Estimates, from a fitted model

For each compound: ML-estimated band-gap energy [eV]; ML-estimated formation enthalpy per atom [eV/atom]
GdSn2PSe6: 1.47 -0.74
SrBBiS4: 2.17 -0.99
CdSe0.1S0.9: 2.27 -0.77
Ba3Zr2Se7 (P42/mnm, No. 136): 0.85 -1.94
Pr2MnMoH6O9: 2.38 -2.06
Rb1.54Cu0.76Ti7.24O16 (I4/m, No. 87): 2.32 -3.07
Y2NiMoS6: 0.60 -1.48
W0.92Mo0.08S2: 2.08 -0.90